ML-HSE06 with spin–orbit coupling gives an InxGa1−xAs (x = 0.875)/InxGa1−xP (x = 0.75) heterostructure (substrate: InP(001)) (remark: this method failed a lab check) a conduction band discontinuity ΔEc (positive if higher in In0.75Ga0.25P) of 0.5 eV.

ML-r2SCAN+rVV10 gives C19H12CoP4O4 in Cc, monoclinic an effective mass of electrons of 11 m_0.

ML-r2SCAN on a learned potential's paths predicts that Ba migration by the vacancy mechanism in Ba3Si2 in P43212 (charge: 2, path: the easiest) has a migration barrier of 0.5 eV.

ML-r2SCAN gives the (312) facet of SrY2Se4 in C2/m, monoclinic a meta-GGA (r2SCAN) adsorption energy for *S of -0.1 eV.

ML-r2SCAN+rVV10 gives Sr3Ge2P4 in P2_1/c, monoclinic an effective mass of electrons of 0.6 m_0.

ML-r2SCAN predicts that CaPtGa2O5 in Cmcm, orthorhombic has an enthalpy of formation of -2.0 eV per atom.

an ML model of a dielectric-dependent hybrid with spin–orbit coupling predicts that Sr0.5Pb0.5SnO3/BaSnO3 on La0.5Bi0.5In0.5Y0.5O3(001) (remark: this method failed a lab check) has a conduction band discontinuity ΔEc (positive if higher in BaSnO3) of -1.0 eV.

ML-r2SCAN with hybrid band edges predicts that a-La0.7Ta0.3O1.8 in contact with silicon (remark: a learned potential made the glass; this method failed a lab check) has a conduction-band offset ΔEc (barrier for electrons) of 1.8 eV.

ML-r2SCAN+U gives FeTiSnO6 in P-31c an estimated electronic band gap of 0.0 eV.

ML-r2SCAN with HSE06's shift predicts that amorphous Sb52Te48 (remark: a learned potential made the glass; this method failed a lab check) has an estimated optical gap E_opt from Tauc extrapolation of 0.5 eV.

ML-HSE06 gives CsThSnP3 in Cmcm, orthorhombic a high-frequency relative permittivity of 7.7.

ML-r2SCAN+U gives Li2CoNi2Sn5O14 in P2_1/c, monoclinic a bulk modulus of 143 GPa.

ML-r2SCAN+rVV10 with HSE06 band edges gives a Fm-3m lead selenide (100)/Fm-3m magnesium stannide (110) junction a valence band discontinuity ΔEv (positive if higher in PbSe) of -0.9 eV.

an ML model of a dielectric-dependent hybrid with spin–orbit coupling predicts that a La0.5Y0.5Al0.5In0.5O3/sodium antimonate heterostructure (substrate: SrTiO3(001)) (remark: this method failed a lab check) has a valence band discontinuity ΔEv (positive if higher in La0.5Y0.5Al0.5In0.5O3) of 0.6 eV.

ML-r2SCAN gives Ca2MgZnAg4F12 in P3m1 an effective mass of electrons of 0.6 m_0.

ML-r2SCAN gives Y5ZrP6 in C2/m a bare plasma frequency ωpl of 3.4 eV.

ML-r2SCAN+rVV10 predicts that I4/mcm Cr5B3 (001) deposited on P4mm barium titanate (110) (remark: this method failed a lab check) has a work of interfacial separation of 2.4 J m⁻².

ML-r2SCAN gives CrIr/a-SiO2 (remark: a learned potential made the glass; this method failed a lab check) a gate electrode EWF of 4.5 eV.

ML-r2SCAN predicts that Ca2HfZrAs4 in P2/m, monoclinic has a bulk modulus of 78 GPa.

an ML model of the study of adsorption in HSE06+D4 (starting from r2SCAN's structures) gives the (110) surface of Li3AsO4 in Pmn21 an energy of adsorption of NH3 from the D4-corrected HSE06 hybrid functional of -1.0 eV.

ML-r2SCAN predicts that the (103) surface of VCuB in Fmmm has an electron work function of 4.7 eV.

ML-r2SCAN+rVV10 gives the VO(OAs)2 bilayer (remark: this method failed a lab check) an interlayer separation energy of 0.36 J m⁻².

ML-r2SCAN+rVV10 gives amorphous Hf86Al8Sc6 oxide (remark: a learned potential made the glass) a formation energy of -3.7 eV per atom.

ML-r2SCAN predicts that crystalline Zr3TiN4 on amorphous ZrO2 with 7 O/nm² between them (remark: a learned potential made the glass; this method failed a lab check) has a gate electrode EWF of 4.4 eV.

an ML model of the study of a defect (r2SCAN, against HSE06's band edges, with one trapped carrier's self-interaction removed) gives a H interstitial defect in Ba2SnO4 in I4/mmm, tetragonal (remark: further charges may be stable) a defect formation energy at mid-gap under the most favorable growth conditions of 0.5 eV.

ML-r2SCAN gives W4Cr in I4/mmm a bulk modulus of 303 GPa.

ML-r2SCAN+rVV10 predicts that the (100) facet of SiClF3 in Cmc2_1, orthorhombic has a surface energy per unit area of 0.1 J m⁻².

ML-r2SCAN+rVV10 gives NaZnBeGaS4 in P222_1, orthorhombic a shear modulus μ of 30 GPa.

ML-r2SCAN+rVV10 gives the titanium carbide (100)–1L α-In2Se3 (octahedral indium down) interface an unrelaxed separation energy per unit area of 0.6 J m⁻².

ML-r2SCAN with hybrid band edges gives a-Pr0.5Ti0.5O1.07N0.46 in contact with InAlAs2 (remark: a learned potential made the glass; this method failed a lab check; 4f levels left out) a conduction-band offset ΔEc (barrier for electrons) of 1.0 eV.

ML-HSE06 gives CsBrF2 in R-3m, rhombohedral a high-frequency relative permittivity of 2.3.

ML-r2SCAN predicts that Dy3CoAlO7 in P6_3, hexagonal has an enthalpy of formation of -3.3 eV per atom.